Surrogate-model predictions

wurtzite gallium nitride in P6₃mc, Be at an interstitial site next to Ti substituting for Ga / ML-predicted HSE06 / binding energy (positive if they attract) (Ti_Ga(0) + Be_i(+2) → Ti_Ga–Be_i(+2)) 0.36 eV
zinc-blende ZnSe in F4̄3m, H at an interstitial site next to P substituting for Se / estimated HSE06 / binding energy (positive if they attract) (Fermi level at mid-gap) 1.48 eV
bixbyite In2O3 in Ia-3, C on In's site next to N on O's site / ML-estimated HSE06 / binding energy (positive if they attract) (between neutral defects) 2.2 eV
h-boron nitride, Sn substituting for B next to K substituting for B / ML-HSE06 (remark: shallow levels aren't counted) / transition level above valence band (0/-1) 2.23 eV
monoclinic hafnia in P2₁/c, Hf monovacancy next to Ag substituting for Hf / surrogate HSE06 (remark: shallow levels aren't counted) / transition level above valence band (-2/-3) 2.12 eV
wurtzite aluminum nitride in P6₃mc, Ni at an interstitial site next to Hf substituting for Al / estimated HSE06 / binding energy (positive if they attract) (Hf_Al(+1) + Ni_i(+1) → Hf_Al–Ni_i(+2)) -0.45 eV
HZO in Pc, Y substituting for Zr next to As substituting for Hf, compositionally ordered alloy / ML-predicted HSE06 / binding energy (positive if they attract) (Fermi level at mid-gap) 0.43 eV
zinc-blende gallium arsenide in F4̄3m, W substituting for Ga next to Be substituting for Ga / ML-estimated HSE06 (remark: shallow levels aren't counted) / transition level above valence band (+2/+1) 0.4 eV
zinc-blende SiGe in F-43m, vacancy of Ge next to interstitial Be, an ordered alloy / ML-predicted HSE06 / binding energy (positive if they attract) (Fermi level at the valence band's top) 1.58 eV
MgO in Fm-3m, Be on Mg's site next to interstitial H / ML-estimated HSE06 / binding energy (positive if they attract) (Be_Mg(0) + H_i(-1) → Be_Mg–H_i(-1)) 1.57 eV
silicon-I, N at an interstitial site next to Co at an interstitial site / ML-estimated HSE06 / binding energy (positive if they attract) (Fermi level at mid-gap) 1.27 eV
corundum (aluminum oxide), F at an interstitial site next to Mn substituting for Al / ML-HSE06 / binding energy (positive if they attract) (Mn_Al(+2) + F_i(0) → Mn_Al–F_i(+2)) 0.44 eV
monoclinic ZrO2 in P21/c, P on Zr's site next to Zn on Zr's site / surrogate HSE06 (remark: shallow levels aren't counted) / transition level below conduction band (+3/+2) 5.11 eV
cubic yttria, H at an interstitial site next to K substituting for Y / ML-predicted HSE06 / binding energy (positive if they attract) (between neutral defects) 4.64 eV
quartz (silica) in P3₂21, C at an interstitial site next to Mg substituting for Si / estimated HSE06 / binding energy (positive if they attract) (Mg_Si(-2) + C_i(+1) → Mg_Si–C_i(-1)) 3.24 eV
silicon carbide in F4̄3m, diffusion of interstitial Bi, 3C, singly positive / ML-estimated r²SCAN / migration barrier 2.39 eV
cubic diamond (carbon), K at an interstitial site next to a substitutional B dopant / ML-estimated HSE06 / binding energy (positive if they attract) (B_C(-1) + K_i(+1) → B_C–K_i(0)) 1.24 eV
rutile TiO2 in P42/mnm, Ni on Ti's site next to interstitial Fe / ML-estimated HSE06 (remark: shallow levels aren't counted) / transition level above valence band (0/-1) 2.1 eV
β-gallium(III) oxide in C2/m, N at an interstitial site next to Li substituting for Ga / ML-HSE06 (remark: shallow levels aren't counted) / transition level above valence band (-2/-3) 3.92 eV
calcium fluoride in Fm3̄m, diffusion of interstitial Zr, fluorite-type, net charge +4 / ML-predicted r²SCAN / migration barrier 2.98 eV
bromellite (beryllium oxide), Co at an interstitial site next to F substituting for O / surrogate HSE06 / binding energy (positive if they attract) (between neutral defects) 2.9 eV
2H-WSe2 in P63/mmc, Re on W's site next to interstitial N / ML-HSE06 / binding energy (positive if they attract) (Re_W(+1) + N_i(0) → Re_W–N_i(+1)) 0.32 eV
zinc telluride in F4̄3m, diffusion of interstitial As, zinc-blende, doubly positive / ML-estimated r²SCAN / migration barrier 0.62 eV
InGaZnO4 in P2/m, K on Ga's site next to Ti on Zn's site, an ordered alloy / surrogate HSE06 / binding energy (positive if they attract) (K_Ga(-1) + Ti_Zn(+2) → K_Ga–Ti_Zn(+1)) 0.96 eV
diamond-cubic germanium in Fd3̄m, substitutional Pd dopant next to a substitutional As dopant / ML-HSE06 (remark: shallow levels aren't counted) / transition level below conduction band (+1/0) 0.56 eV
zinc-blende ZnS in F4̄3m, Ta substituting for Zn next to Al substituting for Zn / ML-HSE06 (remark: shallow levels aren't counted) / transition level below conduction band (+1/0) 0.73 eV
zinc-blende aluminum arsenide in F4̄3m, N substituting for As next to Ge substituting for Al / ML-HSE06 (remark: shallow levels aren't counted) / transition level above valence band (+1/0) 1.73 eV
cassiterite (tin dioxide), Si substituting for Sn next to In substituting for Sn / ML-estimated HSE06 (remark: shallow levels aren't counted) / transition level above valence band (+1/0) 0.4 eV
zinc-blende gallium phosphide in F4̄3m, Co at an interstitial site next to Be substituting for Ga / ML-predicted HSE06 / binding energy (positive if they attract) (Fermi level at the conduction band's bottom) 0.31 eV
wurtzite ZnO in P63mc, As on O's site next to interstitial C / ML-estimated HSE06 (remark: shallow levels aren't counted) / transition level above valence band (+3/+2) 0.18 eV
zinc-blende GaSb in F-43m, interstitial Fe next to interstitial H / ML-HSE06 (remark: shallow levels aren't counted) / transition level above valence band (+1/0) 0.29 eV
rhodium metal in Fm3̄m, P–vacancy pair moving on the Rh sublattice, fcc / ML-estimated r²SCAN / migration barrier 1.25 eV